Surrogate-model predictions

Crystal  Theory  Remark  Ideal work of separation [J/m2]
Sr(10-11) on SrAgP(10-10)  ML-r2SCAN+rVV10  this method failed a lab check: work of separation  1.2
Im-3m V(100) on R-3m RbSmS2(10-14)  ML-r2SCAN+rVV10  this method failed a lab check: work of separation  1.7
NbTe4(110) on NbIr(101)  ML-r2SCAN+rVV10  -  2.2
Lu(10-11) on BeSe(110)  ML-r2SCAN+rVV10  this method failed a lab check: work of separation  1.4
PbTe(100) on cubic GaN(110)  ML-r2SCAN+rVV10  -  1
BaAg2(011) on α-W(100)  ML-r2SCAN+rVV10  -  2.3
P-6m2 NbN(10-12) on P-1 Mg2V2O7(001)  ML-r2SCAN+rVV10  this method failed a lab check: work of separation  2.3
CuTe(001) on NaBr(110)  ML-r2SCAN+rVV10  this method failed a lab check: work of separation  0.2
SrCuAs(0001) on hexagonal ZnS(10-10)  ML-r2SCAN+rVV10  -  0.8
Ir(111) on LiCl(110)  ML-r2SCAN+rVV10  this method failed a lab check: a work of adhesion's change between two substrates  0.6
HgIn(11-20) on Sc2O2S(0001)  ML-r2SCAN+rVV10  this method failed a lab check: work of separation  0.5
R32 Ni3Se2(11-20) on Pnma LaLuO3(100)  ML-r2SCAN+rVV10  this method failed a lab check: work of separation  1.8
Ni3B(010) on TmAu(111)  ML-r2SCAN+rVV10  -  3.8
Au(001) on diamond-structured C(001)  ML-r2SCAN+rVV10  this method failed its lab check  2.3
TaNi3(100) on La10Si8O3(10-10)  ML-r2SCAN+rVV10  -  3
Cmc21 ZrGeTe4(010) on Pnma Sb2Se3(100)  ML-r2SCAN+rVV10  -  0.3